Rough figures, taken from calculations and perturbed at random

Crystal  Symmetry  Case  Functional  Remark  Result
monoclinic HfO2  -  Sr on Hf's site next to interstitial H  approximate HSE06  the host may rearrange around Sr_Hf–H_i(+2); a lower state of Sr_Hf–H_i(+2) may be missing; the host may rearrange around Sr_Hf–H_i(+1)  transition level above valence band (+2/+1) 0.46 eV
α-Al2O3  -  vacant Al site beside Hf in place of one Al atom  approximate HSE06  -  E(+1/0) − E_VBM 0.83 eV
4H-SiC  P63mc  nearest-neighbour pair of substitutional C on the Si site and the Ti-on-Si substitution  approximate HSE06  -  binding energy (positive if they attract) (between neutral defects) 0.37 eV
wurtzite GaN  P63mc  complex of an As atom occupying a N site and a Ca atom occupying a Ga site  approximate HSE06  As_N–Ca_Ga can rearrange into a lower defect  +3/+2 charge-state transition energy above the VBM 0.25 eV